Output of a DFT surrogate for materials that may not exist (not calculations).

ML-r2SCAN run on Rb2Sr(TeO3)2 [R-3m] finished: electron effective mass m* = 1.92 mₑ
ML-r²SCAN+rVV10 run on C14H20Cl2N4O4 [P-1] finished: electron effective mass m* = 6.0 mₑ
ML-r2SCAN run on ScGa3SnS7 [P21/c] finished: electron effective mass m* = 1.82 mₑ
ML-r2SCAN run on In4S3 [Cmc21] finished: electron effective mass m* = 0.32 mₑ
ML-r²SCAN+U run on CuTeF6 [C2/m] finished: electron effective mass m* = 2.9 mₑ
ML-r²SCAN+rVV10 run on SrZrCl6 [R-3] finished: electron effective mass m* = 4.4 mₑ
ML-r2SCAN run on Zn2VO4 [P4122] finished: electron effective mass m* = 11.3 mₑ
ML-r²SCAN+rVV10 run on S16H10Cl2N2O4 [P21/c] finished: electron effective mass m* = 5.3 mₑ
ML-r2SCAN run on ScNb(BO3)2 [R-3] finished: electron effective mass m* = 2.47 mₑ
ML-r2SCAN run on Na4RhF7 [C2/m] finished: electron effective mass m* = 4.9 mₑ
ML-r²SCAN+U run on Al2V4NiO13 [R3m] finished: electron effective mass m* = 10.9 mₑ
ML-r²SCAN+U run on LiMnSi2O6 [C2/c] finished: electron effective mass m* = 4.2 mₑ
ML-r²SCAN+rVV10 run on KNa4AcGeAs4 [P21] finished: electron effective mass m* = 0.58 mₑ
ML-r²SCAN+U run on MoSO4·3H2O [Cc] finished: electron effective mass m* = 8.6 mₑ
ML-r²SCAN+rVV10 run on C13H21NO2 [P21] finished: electron effective mass m* = 6.2 mₑ
ML-r²SCAN+rVV10 run on C3H4P8O4 [P-1] finished: electron effective mass m* = 2.51 mₑ
ML-r²SCAN, without spin-orbit coupling, over all directions run on CaZn7Ni2O10 [R3m] finished: electron effective mass m* = 0.30 mₑ
ML-r2SCAN run on KMgF3 [Pm-3m] finished: electron effective mass m* = 0.53 mₑ
ML-r²SCAN+U run on BaCo2Ti3(PO4)6 [P1] finished: electron effective mass m* = 42 mₑ
ML-r²SCAN+rVV10 run on KSrBiCl6 [P-31c] finished: electron effective mass m* = 2.70 mₑ
ML-r2SCAN run on CsWO3F [P-6] finished: electron effective mass m* = 2.26 mₑ
ML-r2SCAN run on AgMg2InTe4 [I-42m] finished: electron effective mass m* = 0.175 mₑ
ML-r2SCAN run on Rb2K2ZrPo4 [P21/c] finished: electron effective mass m* = 2.08 mₑ
ML-r²SCAN+rVV10 run on KAuSnS3 [C2/m] finished: electron effective mass m* = 0.48 mₑ
ML-r²SCAN+U run on CrLa3(PO4)6 [R3] finished: electron effective mass m* = 15.5 mₑ
ML-r2SCAN run on Al3NbO6 [C2/m] finished: electron effective mass m* = 3.0 mₑ
ML-r²SCAN+rVV10 run on SbPF6 [Pm] finished: electron effective mass m* = 1.73 mₑ
ML-r²SCAN+rVV10, without spin-orbit coupling, over all directions run on RbAl7O2N6 [I-4m2] finished: electron effective mass m* = 0.47 mₑ
ML-r²SCAN+rVV10 run on Ca9Ce6Zr3In10As8P20 [Pc] finished: electron effective mass m* = 7.8 mₑ
ML-r²SCAN+rVV10 run on Ti2ZrSe6 [P-1] finished: electron effective mass m* = 0.93 mₑ
ML-r²SCAN+U run on Cu2O(SeO3) [C2/m] finished: electron effective mass m* = 2.63 mₑ
ML-r2SCAN run on ZnTh2(PO4)3 [P-6] finished: electron effective mass m* = 4.9 mₑ